At the ML-r2SCAN level, Ba3Nb3Ir2Pt6O25 [P63mc] shows a predicted band-gap energy of 0.00 eV.
According to ML-r2SCAN, a (11-20)-oriented Ag2 Gd1 In1 O4 surface [P-3m1, #164] has a valence band maximum below the vacuum level of 5.08 eV.
At the ML-r2SCAN with HSE06 band edges level, a Ta2Co contact to Si(110), with segregated In (remark: this method failed a lab check) shows a Schottky barrier height for electrons of 0.50 eV.
According to ML-r2SCAN, B3 Ba1 F12 [P63/m, #176] has a predicted band-gap energy of 0.00 eV.
According to ML-r2SCAN+rVV10, Cl2 Gd2 N1 [P-3m1, #164] has a heat of formation of -2.28 eV/atom.
At the ML-r2SCAN+rVV10 with HSE06 band edges level, CuMnAs(100) deposited on rhombohedral InSe(0001) (remark: this method failed a lab check) shows a Schottky barrier height for electrons of -0.09 eV.
At the ML-r2SCAN+U level, Cr6 Fe5 I1 O21 Y3 [Cm, #8] shows an electron effective mass of 14.5 m₀.
According to ML-r2SCAN with HSE06 band edges, substitutional copper on the lithium site in B1 H4 Li1 [P42/nmc, #137] (remark: further charges may be stable) has a transition level ε(−1/0) measured from the VBM of 6.82 eV.
According to ML-r2SCAN+rVV10, the Sb2Te(0001)/Th3N4(0001) interface (remark: this method failed a lab check) has a work of separation per unit area of 0.46 J m⁻².
At the ML-r2SCAN with HSE06 band edges level, an oxygen monovacancy in Mg1 Ni1 O2 [Cmcm, #63] (remark: further charges may be stable) shows a transition level ε(−1/0) measured from the VBM of 3.47 eV.
According to ML-r2SCAN+rVV10, As2 Hf1 Pb1 Se4 [I222, #23] has an electron effective mass of 0.51 m₀.
According to ML-HSE06, the fluorine self-interstitial in Ca1 F5 Ga1 [C2221, #20] (remark: further charges may be stable) has a transition level ε(0/+1) measured from the VBM of 1.18 eV.
According to ML-r2SCAN+rVV10 with HSE06 band edges, a tellurium monovacancy in Nb6 O19 Te2 [P63/m, #176] (in the growth that favours it most) (remark: further charges may be stable) has a formation energy for E_F in the middle of the band gap of 3.18 eV.
At the ML-r2SCAN level, a (111)-oriented Ba16 Ge1 Hf7 O32 surface [P4/mmm, #123] shows a valence band maximum below the vacuum level of 3.80 eV.
According to ML-r2SCAN, amorphous N78B22 oxynitride with 30% N (remark: a learned potential made the glass) has a static k value of 6.16.
At the ML-r2SCAN+rVV10 level, C2H7AgN6O [P21/c, #14] shows an electron effective mass of 2.8 m₀.